Within ML-r2SCAN, CaNb$_2$Ir$_2$ [I4/mmm] is found to have a reflectance (dip in reflectance) of 38.8 %.
Within ML-r2SCAN, PdPt$_2$Ni$_9$ [P4/mmm] is found to have a reflectance (dip in reflectance) of 63.5 %.
Within ML-r2SCAN, InIr$_2$ [Fd-3m] is found to have a reflectance (dip in reflectance) of 61.8 %.
TaNiRuIn [F-43m] was studied in ML-r2SCAN, where its reflectance (dip in reflectance) equals 45.9 %.
Within ML-r2SCAN, Y3RuV2 [Cmmm] is found to have a reflectance (dip in reflectance) of 44.0 %.
Within ML-r2SCAN+rVV10, ZrPTe [P4/nmm] is found to have a reflectance (dip in reflectance) of 33.8 %.
Ca$_2$Fe$_3$GaGe$_4$ [P-4m2] was studied in ML-r2SCAN, where its reflectance (dip in reflectance) equals 44.1 %.
Within ML-r2SCAN, MnV$_2$FeNi$_8$ [Pmmn] is found to have a reflectance (dip in reflectance) of 62.7 %.
V$_2$ScCuO$_6$ [P4/mmm] was studied in ML-r2SCAN, where its reflectance (dip in reflectance) equals 10.6 %.
Ca$_2$SrCu$_4$Si$_4$ [Cm] was studied in ML-r2SCAN, where its reflectance (dip in reflectance) equals 38.0 %.
Ce$_2$Cu$_5$Zn$_{12}$ [R-3m] was studied in ML-r2SCAN, where its reflectance (dip in reflectance) equals 50.8 %.
Within ML-r2SCAN, Ti6NiBi2 [P-62m] is found to have a reflectance (dip in reflectance) of 45.9 %.
Sr2RhNAl2 [Ibam] was studied in ML-r2SCAN+rVV10, where its reflectance (dip in reflectance) equals 34.3 %.
Within ML-r2SCAN, La4Y12Ge3BiAu8 [P3m1] is found to have a reflectance (dip in reflectance) of 40.7 %.
WCoPdPt [Pmmm] was studied in ML-r2SCAN, where its reflectance (dip in reflectance) equals 59.3 %.
UPTe [P4/nmm] was studied in ML-r2SCAN, where its reflectance (dip in reflectance) equals 35.2 %.